Surrogate-model predictions

Within ML-estimated hybrid DFT (HSE06), Be on Al's site next to In on Al's site in theta-Al2O3 in C2/m (remark: shallow levels aren't counted) is found to have a transition level above valence band (+1/0) of 0.47 eV.

Within ML-hybrid DFT (HSE06), Hf_i migration in diamond-cubic carbon (q=+4) is found to have a migration barrier of 2.97 eV.

Within ML-predicted hybrid DFT (HSE06), the complex formed by a nickel interstitial defect and a hydrogen interstitial defect in tetragonal hafnium silicate in No. 141 is found to have a binding energy (positive if they attract) (between neutral defects) of 1.48 eV.

Within ML-estimated DFT (r2SCAN), V_Au-mediated O_Au diffusion in fcc gold is found to have a migration barrier of 0.55 eV.

Within ML-estimated hybrid DFT (HSE06), the complex formed by a zinc atom occupying a lanthanum lattice site and a hafnium atom occupying a lanthanum lattice site in rhombohedral lanthanum aluminate is found to have a binding energy (positive if they attract) (Hf_La(0) + Zn_La(-3) → Hf_La–Zn_La(-3)) of 0.37 eV.

Within ML-estimated hybrid DFT (HSE06), the complex formed by a niobium atom occupying a silicon lattice site and a carbon atom occupying an oxygen lattice site in α-quartz silica is found to have a binding energy (positive if they attract) (C_O(+2) + Nb_Si(+1) → C_O–Nb_Si(+3)) of -0.77 eV.

Se on P's site next to a vacancy of Ga in zinc-blende GaP in F-43m was studied in surrogate hybrid DFT (HSE06) (remark: shallow levels aren't counted), where its transition level above valence band (+1/0) equals 0.04 eV.

The complex formed by a tellurium atom occupying a phosphorus lattice site and a barium atom occupying an indium lattice site in cubic indium phosphide in No. 216 was studied in ML-predicted hybrid DFT (HSE06) (remark: shallow levels aren't counted), where its transition level above valence band (+1/0) equals 0.06 eV.

Pd_i migration in zircon-type ZrSiO4 (q=+2) was studied in ML-estimated DFT (r2SCAN), where its migration barrier equals 0.74 eV.

Within ML-hybrid DFT (HSE06), the complex formed by a tungsten atom occupying a hafnium lattice site and a nickel atom occupying a hafnium lattice site in monoclinic hafnium oxide (remark: shallow levels aren't counted) is found to have a transition level below conduction band (0/-1) of 2.37 eV.

The complex formed by antisite gallium on the arsenic sublattice and a fluorine atom occupying an arsenic lattice site in zinc-blende gallium arsenide in No. 216 was studied in ML-estimated hybrid DFT (HSE06) (remark: shallow levels aren't counted), where its transition level above valence band (+2/+1) equals 0.03 eV.

The complex formed by an indium atom occupying a boron lattice site and a beryllium atom occupying a boron lattice site in h-boron nitride in No. 194 was studied in ML-estimated hybrid DFT (HSE06), where its binding energy (positive if they attract) (Be_B(0) + In_B(+1) → Be_B–In_B(+1)) equals 1.29 eV.

Si_i migration in cuprite cuprous oxide (q=+2) was studied in surrogate DFT (r2SCAN), where its migration barrier equals 0.76 eV.

Within ML-estimated hybrid DFT (HSE06), the complex formed by a manganese interstitial defect and a beryllium atom occupying a hafnium lattice site in monoclinic HZO in No. 7 (atomically ordered alloy) is found to have a binding energy (positive if they attract) (Be_Hf(0) + Mn_i(+4) → Be_Hf–Mn_i(+4)) of 3.64 eV.

The complex formed by a chlorine interstitial defect and a nitrogen atom occupying an oxygen lattice site in rutile titanium dioxide in No. 136 was studied in ML-predicted hybrid DFT (HSE06), where its binding energy (positive if they attract) (N_O(+3) + Cl_i(+1) → N_O–Cl_i(+4)) equals 0.64 eV.

C_i migration in β-silicon nitride (q=-2) was studied in ML-predicted DFT (r2SCAN), where its migration barrier equals 1.02 eV.

Mg on Ge's site next to interstitial H in α-quartz GeO2 in P3121 was studied in ML-estimated hybrid DFT (HSE06), where its binding energy (positive if they attract) (Mg_Ge(0) + H_i(+1) → Mg_Ge–H_i(+1)) equals 1.21 eV.

Hf migration by the interstitial mechanism in InGaAs2 in P-4m2 (ordered zinc-blende, charge 0) was studied in ML-estimated DFT (r2SCAN), where its migration barrier equals 1.13 eV.

Within surrogate hybrid DFT (HSE06), the complex formed by an arsenic vacancy and a nickel atom occupying an aluminum lattice site in zinc-blende aluminum arsenide is found to have a binding energy (positive if they attract) (between neutral defects) of 1.98 eV.

Within ML-estimated DFT (r2SCAN), Ta_i migration in zinc-blende ZnS (q=+4) is found to have a migration barrier of 1.58 eV.

Within ML-predicted hybrid DFT (HSE06), the complex formed by a sodium interstitial defect and an iron atom occupying a gallium lattice site in monoclinic gallium oxide is found to have a binding energy (positive if they attract) (Fe_Ga(0) + Na_i(+1) → Fe_Ga–Na_i(+1)) of 0.05 eV.

The complex formed by an iron interstitial defect and a cobalt interstitial defect in diamond cubic silicon in No. 227 was studied in ML-predicted hybrid DFT (HSE06) (remark: shallow levels aren't counted), where its transition level above valence band (+1/0) equals 1.02 eV.

Within ML-predicted hybrid DFT (HSE06), Ga on W's site next to Re on W's site in 2H-WS2 in P63/mmc (remark: shallow levels aren't counted) is found to have a transition level above valence band (-1/-2) of 0.67 eV.

Within estimated hybrid DFT (HSE06), the complex formed by a sodium atom occupying a strontium lattice site and a boron atom occupying a strontium lattice site in antiferrodistortive strontium titanate is found to have a binding energy (positive if they attract) (between neutral defects) of 2.85 eV.